{"compound": "cubic Ba2GaVO6", "space_group": "Fm-3m", "system": "at 300 kelvin", "method": "ML-r²SCAN", "heat-capacity-weighted mean anharmonic linewidth relative to frequency (%)": 3.43}
{"compound": "monoclinic CaZn2Te3", "space_group": "Cc", "system": "at 300 kelvin", "method": "ML-r2SCAN+rVV10", "heat-capacity-weighted mean anharmonic linewidth relative to frequency (%)": 2.94}
{"compound": "tetragonal MnAlSO4", "space_group": "P-4", "system": "at 300 kelvin", "method": "ML-r2SCAN+U", "heat-capacity-weighted mean anharmonic linewidth relative to frequency (%)": 2.57}
{"compound": "HfTcTeO6", "space_group": "P-31c", "system": "at 300 K", "method": "ML-r2SCAN+U", "heat-capacity-weighted mean anharmonic linewidth relative to frequency (%)": 1.77}
{"compound": "orthorhombic NiGaSeN", "space_group": "Pca2_1", "system": "at 300 kelvin", "method": "ML-r²SCAN", "heat-capacity-weighted mean anharmonic linewidth relative to frequency (%)": 0.93}
{"compound": "rhombohedral RaV2O2F8", "space_group": "R-3c", "system": "at 300 kelvin", "method": "ML-r2SCAN+rVV10", "heat-capacity-weighted mean anharmonic linewidth relative to frequency (%)": 4.32}
{"compound": "Cs2RbV4Ir3O16", "space_group": "C2", "system": "at 300 K", "method": "ML-r²SCAN", "heat-capacity-weighted mean anharmonic linewidth relative to frequency (%)": 1.99}
{"compound": "hexagonal ZnIn4Sb4Se", "space_group": "P6/mmm", "system": "at 300 kelvin", "method": "ML-r2SCAN+rVV10", "heat-capacity-weighted mean anharmonic linewidth relative to frequency (%)": 2.78}
{"compound": "Li2AlFeGeRuO8", "space_group": "Imma", "system": "at 300 K", "method": "ML-r2SCAN+U", "heat-capacity-weighted mean anharmonic linewidth relative to frequency (%)": 1.53}
{"compound": "monoclinic Ag2Bi4WO10", "space_group": "Pc", "system": "at 300 kelvin", "method": "ML-r²SCAN", "heat-capacity-weighted mean anharmonic linewidth relative to frequency (%)": 6.87}
{"compound": "tetragonal Hf3MgCoCuO9", "space_group": "P-42m", "system": "at 300 kelvin", "method": "ML-r2SCAN+U", "heat-capacity-weighted mean anharmonic linewidth relative to frequency (%)": 4.09}
{"compound": "CaAsIrO6", "space_group": "P1", "system": "at 300 K", "method": "ML-r²SCAN", "heat-capacity-weighted mean anharmonic linewidth relative to frequency (%)": 1.63}
{"compound": "trigonal CaMg2AsSb", "space_group": "P3m1", "system": "at 300 kelvin", "method": "ML-r²SCAN", "heat-capacity-weighted mean anharmonic linewidth relative to frequency (%)": 1.40}
{"compound": "Ca6TiO8", "space_group": "Fm-3m", "system": "at 300 K", "method": "ML-r²SCAN", "heat-capacity-weighted mean anharmonic linewidth relative to frequency (%)": 1.98}
{"compound": "monoclinic Ca2AlMoO5", "space_group": "Cc", "system": "at 300 kelvin", "method": "ML-r²SCAN", "heat-capacity-weighted mean anharmonic linewidth relative to frequency (%)": 2.81}
{"compound": "orthorhombic MnBCrO4", "space_group": "Imma", "system": "at 300 kelvin", "method": "ML-r2SCAN+U", "heat-capacity-weighted mean anharmonic linewidth relative to frequency (%)": 0.91}
{"compound": "NaSrBi", "space_group": "P-62m", "system": "at 300 K", "method": "ML-r2SCAN+rVV10", "heat-capacity-weighted mean anharmonic linewidth relative to frequency (%)": 1.48}
{"compound": "orthorhombic Na2MgB6O11", "space_group": "Cmcm", "system": "at 300 kelvin", "method": "ML-r²SCAN", "heat-capacity-weighted mean anharmonic linewidth relative to frequency (%)": 4.42}
{"compound": "tetragonal K4ScCuF9", "space_group": "P4/nmm", "system": "at 300 kelvin", "method": "ML-r²SCAN", "heat-capacity-weighted mean anharmonic linewidth relative to frequency (%)": 7.90}
{"compound": "Na2HgY6O11", "space_group": "P1", "system": "at 300 K", "method": "ML-r²SCAN", "heat-capacity-weighted mean anharmonic linewidth relative to frequency (%)": 2.66}
{"compound": "BaSrTe2S4O16", "space_group": "R-3", "system": "at 300 K", "method": "ML-r2SCAN+U", "heat-capacity-weighted mean anharmonic linewidth relative to frequency (%)": 5.49}
{"compound": "Cd2Hf7O16", "space_group": "R-3", "system": "at 300 K", "method": "ML-r²SCAN", "heat-capacity-weighted mean anharmonic linewidth relative to frequency (%)": 3.24}
{"compound": "Cu2PN3", "space_group": "Cmc21", "system": "at 300 K", "method": "ML-r²SCAN", "heat-capacity-weighted mean anharmonic linewidth relative to frequency (%)": 1.80}
{"compound": "monoclinic SrMnO2", "space_group": "P2_1/c", "system": "at 300 kelvin", "method": "ML-r²SCAN", "heat-capacity-weighted mean anharmonic linewidth relative to frequency (%)": 3.16}